Machine-learning estimates, not calculations

| crystal | theory | remark | work of separation per unit area [J m⁻²] |
|---|---|---|---|
| TaN (10-11) (P-62m)/CaMnO<sub>3</sub> (010) (Pnma) interface | ML-predicted r²SCAN+rVV10 | this method failed a lab check: work of separation | 2.92 |
| Tm (0001) (P6<sub>3</sub>/mmc)/Cu<sub>3</sub>Al (100) (Pmmn) interface | ML-predicted r²SCAN+rVV10 | - | 3.25 |
| CuAu (001) (P4/mmm)/AgInSe<sub>2</sub> (110) (I-42d) interface | ML-predicted r²SCAN+rVV10 | this method failed a lab check: work of separation | 1.73 |
| NbC (100) (Fm-3m)/W (110) (Im-3m) interface | ML-predicted r²SCAN+rVV10 | - | 3.93 |
| AuSn (10-11) (P6<sub>3</sub>/mmc)/HfZrO<sub>4</sub> (110) (P-1) [baddeleyite (110)] interface | ML-predicted r²SCAN+rVV10 | this method failed a lab check: work of separation | 0.89 |
| HoS (100) (Fm-3m)/LaCuOS (102) (P4/nmm) interface | ML-predicted r²SCAN+rVV10 | this method failed a lab check: work of separation | 1.49 |
| Pm-3m LaCd(100) on P41212 SiO2(100) | ML-predicted r²SCAN+rVV10 | this method failed a lab check: work of separation | 3.12 |
| MgAu (110) (Pm-3m)/V<sub>3</sub>S (110) (I-42m) interface | ML-predicted r²SCAN+rVV10 | - | 2.1 |